P41212 TeO2(101) on Fm-3m MgO(100)
functional: ML-r2SCAN+rVV10 with HSE06 band edges
valence band discontinuity ΔEv (positive if higher in TeO2): -0.34 eV

tetragonal HfGeO4(001)/tetragonal BaCu2O2(001) interface
functional: ML-r2SCAN+rVV10 with HSE06 band edges
valence band discontinuity ΔEv (positive if higher in HfGeO4): -2.99 eV

hexagonal WSe2(0001)/6H SiC(0001)B interface
functional: ML-r2SCAN+rVV10 with HSE06 band edges
valence band discontinuity ΔEv (positive if higher in WSe2): 0.23 eV

tetragonal AgInS2(101)/trigonal GaAsO4(01-12) interface
functional: ML-r2SCAN+rVV10 with HSE06 band edges
valence band discontinuity ΔEv (positive if higher in AgInS2): 3.15 eV